Machine-learning estimates, not calculations

cubic CeO2, defect pair of Sr incorporated on the Ce sublattice and Li in an interstitial position
functional: ML-predicted HSE06
remark: shallow levels aren't counted
transition level below conduction band (+1/-1): 2.75 eV

HfZrO4 (Pc), defect pair of Ta incorporated on the Hf sublattice and Ti incorporated on the Hf sublattice, ordered alloy
functional: ML-predicted HSE06
remark: shallow levels aren't counted
transition level below conduction band (-1/-2): 0.46 eV

monoclinic HfO2 (P21/c), Nb on Hf's site next to Ti on Hf's site
functional: ML-predicted HSE06
remark: shallow levels aren't counted
transition level below conduction band (-2/-3): 0.2 eV

diamond cubic Si (Fd-3m), defect pair of substitutional O and substitutional Pd
functional: surrogate HSE06
remark: shallow levels aren't counted
transition level below conduction band (+2/+1): 1.05 eV

rhombohedral LaAlO3 (R-3c), Hf on La's site next to W on La's site
functional: ML-predicted HSE06
remark: shallow levels aren't counted
transition level below conduction band (+1/0): 0.77 eV

cubic CaF2, defect pair of Hf incorporated on the Ca sublattice and Ta incorporated on the Ca sublattice
functional: ML-predicted HSE06
remark: shallow levels aren't counted
transition level below conduction band (+3/+2): 2.66 eV

zinc-blende GaAs (F-43m), Ca on Ga's site next to Zn on Ga's site
functional: ML-estimated HSE06
remark: shallow levels aren't counted
transition level below conduction band (-1/-2): 1.06 eV

rutile SnO2 (P42/mnm), interstitial Cr next to interstitial F
functional: ML-predicted HSE06
remark: shallow levels aren't counted
transition level below conduction band (+2/+1): 0.98 eV

zincblende ZnS (F-43m), defect pair of Ag incorporated on the Zn sublattice and P incorporated on the Zn sublattice
functional: ML-estimated HSE06
remark: shallow levels aren't counted
transition level below conduction band (0/-2): 0.64 eV

BN (F-43m), Na on B's site next to a vacancy of N
functional: estimated HSE06
remark: shallow levels aren't counted
transition level below conduction band (+2/+1): 4.88 eV

zincblende ZnTe, defect pair of Ga incorporated on the Te sublattice and H in an interstitial position
functional: ML-HSE06
remark: shallow levels aren't counted
transition level below conduction band (0/-2): 0.53 eV

α-quartz SiO2 (P3221), Ga on O's site next to Zr on Si's site
functional: ML-HSE06
remark: shallow levels aren't counted
transition level below conduction band (0/-1): 3.15 eV

antiferrodistortive SrTiO3, defect pair of Fe incorporated on the Ti sublattice and Zr incorporated on the Sr sublattice
functional: surrogate HSE06
remark: shallow levels aren't counted
transition level below conduction band (+3/+2): 2.65 eV

wurtzite GaN (P63mc), O on N's site next to interstitial Cr
functional: estimated HSE06
remark: shallow levels aren't counted
transition level below conduction band (+3/+2): 2.21 eV

α-SnO, defect pair of B incorporated on the Sn sublattice and an O-on-Sn antisite defect
functional: surrogate HSE06
remark: shallow levels aren't counted
transition level below conduction band (+1/0): 0.2 eV

C (Fd-3m), La on C's site next to O on C's site
functional: estimated HSE06
remark: shallow levels aren't counted
transition level below conduction band (+2/+1): 4.92 eV

zinc-blende CdTe (F-43m), Ga on Cd's site next to Mo on Cd's site
functional: ML-HSE06
remark: shallow levels aren't counted
transition level below conduction band (+2/+1): 1.01 eV

β-Ga2O3 (C2/m), Be on Ga's site next to Nb on Ga's site
functional: ML-estimated HSE06
remark: shallow levels aren't counted
transition level below conduction band (+2/+1): 3.85 eV

2H-WSe2 (P6_3/mmc), defect pair of La incorporated on the W sublattice and Cu in an interstitial position
functional: ML-HSE06
remark: shallow levels aren't counted
transition level below conduction band (0/-1): 0.8 eV

hexagonal La2O3, defect pair of Si incorporated on the O sublattice and Te incorporated on the O sublattice
functional: ML-predicted HSE06
remark: shallow levels aren't counted
transition level below conduction band (+6/+4): 3.01 eV

wurtzite AlN (P6_3mc), defect pair of Be incorporated on the Al sublattice and Sn incorporated on the Al sublattice
functional: ML-predicted HSE06
remark: shallow levels aren't counted
transition level below conduction band (0/-2): 0.64 eV

anatase TiO2, defect pair of Fe incorporated on the Ti sublattice and Zn incorporated on the Ti sublattice
functional: surrogate HSE06
remark: shallow levels aren't counted
transition level below conduction band (-2/-3): 1.97 eV

4H-SiC, defect pair of Be incorporated on the Si sublattice and Sb incorporated on the C sublattice
functional: surrogate HSE06
remark: shallow levels aren't counted
transition level below conduction band (+2/+1): 2.91 eV

α-Ge, defect pair of F in an interstitial position and Ni in an interstitial position
functional: surrogate HSE06
remark: shallow levels aren't counted
transition level below conduction band (+1/-1): 0.64 eV